Rough figures, taken from calculations and perturbed at random

* rhombohedral LaAlO3, Ca_La-F_O complex: approximate HSE06 binding energy with the Fermi level at the valence band's top -0.32 eV
* α-quartz SiO2, vacant Si site next to the Ge-on-Si substitution: approximate HSE06 (remark: Ge_Si–v_Si(-1) may not be converged; Ge_Si–v_Si can rearrange into a lower defect) binding energy (positive if they attract) (Fermi level at mid-gap) 0.93 eV
* monoclinic HfO2, H atom at an interstitial site beside a Sr atom occupying a Hf site: approximate HSE06 (remark: the host may rearrange around Sr_Hf–H_i(+2); a lower state of Sr_Hf–H_i(+2) may be missing; the host may rearrange around Sr_Hf(+1)) reaction energy gain for Sr_Hf(+1) + H_i(+1) → Sr_Hf–H_i(+2) -0.26 eV
* In2O3 (space group Ia-3), migration of interstitial Zn, bixbyite, charge +2: approximate r2SCAN kinetic barrier to long-range diffusion (in all three dimensions) 0.69 eV
* quartz-type GeO2, substitutional Si on the Ge site directly beside the P-on-Ge substitution: approximate HSE06 binding energy (positive if they attract) (between neutral defects) -0.26 eV
* α-Al2O3 (space group R-3c), nearest-neighbor pair of Zn in place of one Al atom and La replacing an Al atom: approximate HSE06 (remark: the host may rearrange around La_Al–Zn_Al(+2)) position of the +2/+1 level above the VBM 0.42 eV
* Ni (space group Fm-3m), Sn(Ni) diffusing via V(Ni), fcc: approximate r2SCAN migration barrier (in all three dimensions) 1.81 eV
* w-AlN, Ga replacing an Al atom next to a N_i interstitial: approximate HSE06 binding energy of the +3 complex 0.03 eV
* β-Ga2O3, complex of one Si atom in place of a host Ga atom and the Li_Ga substitutional defect at nearest-neighbour separation: approximate HSE06 depth of the 0/-1 level below the CBM 2.46 eV
* 4H-SiC, Ga on Si's site next to interstitial F: approximate HSE06 (remark: at or just beyond a band edge in HSE06) +1/0 thermodynamic level (from VBM) 0.39 eV
* GaN (space group P63mc), Be in interstitial configuration [+2], wurtzite: approximate HSE06 diffusion barrier (within the (0 0 1) plane) 0.36 eV
* HfZrO4 (space group Pc), Mg_Hf-Si_Hf pair, an ordered alloy: approximate HSE06 (remark: some electrons of Mg_Hf–Si_Hf(-4) may be the host's own; Mg_Hf–Si_Hf(-4) may not be converged) E(-2/-4) − E_VBM 5.53 eV
* m-ZrO2, one Y atom in place of a host Zr atom and substitutional Ge on the Zr site on neighbouring sites: approximate HSE06 ε(0/-1) referenced to the valence band edge 1.16 eV
* h-BN (space group P63/mmc), C on N's site next to Si on B's site: approximate HSE06 +1/0 thermodynamic level (from VBM) 1.1 eV
* hexagonal La2O3, +2 state of Zn interstitial: approximate r2SCAN (remark: The lowest form's or the saddle's largest moves, in the smaller cell and then in HSE06, add up to over 0.8 Å, so HSE06's value is less sure) activation energy for migration (within the (0 0 1) plane) 0.38 eV
* zinc-blende AlAs, As vacancy beside an O atom occupying an As site: approximate HSE06 (remark: the host may rearrange around O_As–v_As(-1); O_As–v_As can rearrange into a lower defect) Fermi-level-dependent binding energy at the conduction band's bottom 0.36 eV
* zinc-blende ZnS, Al substituting for Zn in the first coordination shell of the Zn monovacancy: approximate HSE06 (remark: the host may rearrange around Al_Zn–v_Zn(+1); the host may rearrange around v_Zn(+1)) complex binding energy with E_F at the valence band's top 0.33 eV
* Ag (space group Fm-3m), diffusing H interstitials, fcc: approximate r2SCAN kinetic barrier to long-range diffusion (in all three dimensions) 0.04 eV
* diamond cubic Si, nearest-neighbor pair of selenium substituting for silicon and a Bi_Si substitution: approximate HSE06 ε(+1/0) above the valence band maximum 0.9 eV
* germanium, nearest-neighbour configuration of the F interstitial and interstitial F: approximate HSE06 location of ε(0/-2) above the valence band edge 0.37 eV